bilayer ThTe2Br2 / ML-r2SCAN+rVV10 (remark: this method failed a lab check) / reversible work of separation per unit interface area 0.229 J/m²
Sr₄Tb₂NiAl₂Se₁₁ [C2/m] / ML-hybrid DFT (HSE06) (remark: 4f levels left out) / estimated VBM–CBM gap 2.14 eV
melt-quenched amorphous (Al₂O₃)₀.₅₁₆(ZrO₂)₀.₄₁₃(Nb₂O₅)₀.₀₇₁ / ML-r2SCAN+rVV10 (remark: a learned potential made the glass) / dens. 4.10 g/cm^3
amorphous In25S75 / ML-r2SCAN+rVV10 (remark: a learned potential made the glass) / ΔE_form -0.32 eV atom⁻¹
single-layer phosphorene supported on RuO₂ (110) / ML-r2SCAN+rVV10 with HSE06 band edges (remark: this method failed a lab check) / n-type Schottky barrier 0.35 eV
AgZnAlSe3 [Pmn21] / ML-G0W0 with spin-orbit coupling / estimated VBM–CBM gap 2.20 eV
(21̄1̄3) LiSbMoO₆ surface [R3] / ML-DFT (r2SCAN) / surface energy per unit area 0.90 J/m²
melt-quenched amorphous (Ga₂O₃)₀.₃₂₄(SnO₂)₀.₅₉₂(Al₂O₃)₀.₀₈₅ / ML-DFT (r2SCAN) (remark: a learned potential made the glass) / ε(0) 12.7